Estimates, from a fitted model

# ML-estimated melting temperature [K]; ML-estimated highest phonon frequency [cm⁻¹]; ML-estimated formation enthalpy [eV/atom]; ML-estimated bulk modulus [GPa]
F6Cl6 = 180 644 -0.50 7.7
Br5 Rb3 Zn1 = 790 193 -1.81 12.3
SmSiRh$_{0.9}$Pt$_{2.1}$ = 1800 373 -1.06 168
Cr1 Cs3 O12 V3 = 980 1059 -2.34 31.9
Zn2Ge = 790 188 -0.04 71
iridium(IV) fluoride (IrF$_{4}$) = 590 681 -1.48 31.6
H4 Li1 O3 Rb1 = 590 3252 -1.44 22.7
I2 O7 = 460 910 -0.14 28.2
AgC3H8Li5O2 = 590 2712 -0.64 22.9
Gd3 Mg2 Na2 Sb5 = 1400 228 -0.88 39.6
Co1 Fe1 O4 Si1 = 1600 954 -2.16 138
Cl9 Ga1 Li3 Rb3 = 690 380 -2.06 16.7
Cu2 Ge1 = 940 243 -0.03 122
AsSe2F9 = 350 726 -1.81 12.9
Cd$_{0.2}$In$_{2.4}$Ag$_{0.4}$Se$_{0.08}$Te$_{3.92}$ = 1000 192 -0.39 28.2
Fe2 Ga1 Zn1 = 1200 275 -0.13 124
BaIn3 = 1000 139 -0.43 34.7
As1 Ni1 Si1 = 1200 407 -0.31 125
Cs24Si136 = 1200 488 -0.08 77
Ag3 S4 Sb1 = 910 359 -0.17 41.0
Al2 Fe2 Mo1 O10 Sr1 = 1600 941 -2.55 106
Na$_{2}$O$_{0.01}$S$_{0.99}$ (#225) = 1400 217 -1.25 31.3
Eu3 Ga3 Kr1 = 1100 217 -0.72 42.9